Estimated by a model fitted to DFT

molybdenite (moly disulfide) [P63/mmc], complex of interstitial vanadium and a W-for-Mo substitution
functional: surrogate HSE
pair binding energy (> 0 is attractive) for W_{Mo}[0] + vanadium_{i}[+] → (W_{Mo}-vanadium_{i})[+]: 0.04 eV

diamond-cubic Ge [Fd-3m], 1NN complex of one In atom in place of a host Ge atom with substitutional Re on the Ge site
functional: estimated HSE06
binding energy (positive if they attract) (Fermi level at mid-gap): 0.85 eV

2H-WSe2, B_W-Ge_W complex
functional: estimated HSE06
binding energy of the pair in charge state 0: 0.23 eV

hafnon, HfSiO4, In at a Si site next to N at an O site
functional: ML-HSE06
equilibrium binding energy at the valence band's top: 2.38 eV

bixbyite In2O3 [Ia-3], S_O-Zn_In complex
functional: ML-HSE06
pair binding energy at total charge +1: 1.71 eV

monoclinic HfO2, Lu on Hf's site next to Mg on Hf's site
functional: ML-HSE06
binding energy evaluated at mid-gap: -0.33 eV

hexagonal La2O3 [P-3m1], nearest-neighbour pair of substitutional Hf on the La site and a single Na atom replacing La
functional: ML-HSE06
charge-conserving binding energy for Hf_La(+1) + Na_La(-2) → Hf_La–Na_La(-1): 0.48 eV

HfZrO4 [Pc], one Ba atom in place of a host Hf atom immediately neighbouring Hf substituting for Zr, an ordered alloy
functional: estimated HSE06
charge-conserving binding energy for Ba_Hf(-2) + Hf_Zr(-2) → Ba_Hf–Hf_Zr(-4): -0.09 eV

bixbyite Y2O3, Ga_Y-Ge_Y complex
functional: ML-estimated HSE06
defect-pair binding energy for Ga_Y(0) + Ge_Y(-1) → Ga_Y–Ge_Y(-1): 0.41 eV

monoclinic ZrO2 [P21/c], Fe on Zr's site next to a vacancy of Zr
functional: surrogate HSE06
binding energy with pair and constituents neutral: 0.51 eV

diamond cubic Si [Fd-3m], one Pd atom in place of a host Si atom with substitutional P on the Si site as its nearest neighbour
functional: ML-estimated HSE06
binding energy at E_F = mid-gap: 0.56 eV

InGaZnO4 [P2/m], Na atom occupying a Ga site paired with a Na atom at an interstitial site, an ordered alloy
functional: ML-estimated HSE06
binding energy at E_F = the conduction band's bottom: 1.1 eV

zinc-blende GaAs, substitutional C on the As site and the Fe_Ga substitutional defect side by side
functional: surrogate HSE06
neutral-state association energy: 0.05 eV

β-Ga2O3 [C2/m], La on Ga's site next to Si on Ga's site
functional: ML-estimated HSE06
binding energy for La_Ga(+1) + Si_Ga(+1) → La_Ga–Si_Ga(+2): -0.05 eV

zinc-blende GaP [F-43m], chlorine in place of one phosphorus atom paired with substitutional indium on the gallium sublattice
functional: ML-HSE06
binding energy of the 0 complex: 0.43 eV

4H-SiC, complex of oxygen at a carbon site and a Sc_Si substitution
functional: ML-predicted HSE06
binding energy (positive if they attract) (between neutral defects): 3.86 eV